A machine-learned model estimated all of the following values to approximate the stated functional; they are not calculations or measurements. Some random noise has been added.

For the binding energy (separated minus paired, all defects neutral) of the 1NN complex of Fe substituting for Si with Ag on the Ge sublattice in SiGe, ordered as zinc blende (the real alloy is random), ML-estimated HSE06 yields 0.0 eV.
The ML-estimated r2SCAN interfacial dopant segregation energy for Zn at a site normally held by Si at the Si(111) face beneath a layer of Er5Si3 (remark: an idealized interface) is about -1.7 eV.
Our ML-estimated HSE06 estimate of the binding energy (energy released when two neutral defects form a neutral pair) for the S interstitial as a nearest neighbour of a single Ni interstitial in LaAlO3 (R-3c) is about 3.63 eV.
The entry for Na(110)/litharge-type SnO(001) with Al at 0.44 monolayer coverage between film and substrate (remark: not checked against measurements) records the ML-estimated r2SCAN impurity-modified work of separation as 0.4 J/m².
Evaluating the pair binding energy (neutral charge states, negative if unbound) for the nearest-neighbour configuration of an interstitial C atom and an interstitial Pd atom in zinc-blende ZnS with ML-estimated HSE06 gives 2.8 eV.
The film-substrate work of separation (including relaxation, with the impurity remaining on the surface where it is more stable) that ML-estimated r2SCAN+rVV10 assigns to Na(110) on Al2O3(0001) (corundum structure) with an amount of O equivalent to 1.25 ML where the two meet (remark: this method failed a lab check: a work of adhesion's change between two substrates) is 1.83 J/m².
Checked the ML-estimated r2SCAN relaxed work of adhesion for Al(111) on B-ended TaB2(0001) (aluminium diboride structure) with N at an areal density of 5.2 nm^-2 where the two meet (remark: not checked against measurements) and got 1.03 J/m2.
ML-estimated r2SCAN interfacial dopant segregation energy for the CoSi (FeSi type)/Si(110) heterointerface hosting the Ni interstitial (remark: an idealized interface): -1.8 eV.
[ML-estimated HSE06] The neutral complex binding energy for N occupying one Se site next to the Ru adatom in monolayer WSe2 is 2.7 eV.
Evaluating the pairing energy (isolated neutral defects minus neutral pair, positive if bound) for a pair of adjacent defects in bulk 2H-WS2 comprising interstitial Ni and the Zr interstitial with ML-estimated HSE06 gives 0.73 eV.
Applied to zinc-blende CdTe with a single vanadium atom replacing Cd sitting right next to Ni at an interstitial site, ML-estimated HSE06 gives the association energy (energy released on pairing, with all species neutral) as 1.2 eV.
Within the ML-estimated HSE06 approximation, the binding energy (neutral pair relative to its separate neutral parts, positive if bound) for the Al-on-Hf substitution immediately neighbouring the Ag-on-Zr substitution in HfZrO4 (Pc) takes the value 0.08 eV.
For a system consisting of Hf-ended aluminium diboride-type HfB2(0001) coated with La(111), with a sheet density of 5.2e14 Cr atoms per cm² at the boundary (remark: not checked against measurements), the ML-estimated r2SCAN impurity-modified work of separation is 2.8 J/m².
The ML-estimated r2SCAN prediction for the segregation energy (energy change on moving the dopant from inside the semiconductor to its most stable interface site) of interstitial Zr sitting between the W (bcc) film and the Ge(111) surface (remark: an idealized interface) is -3.0 eV.
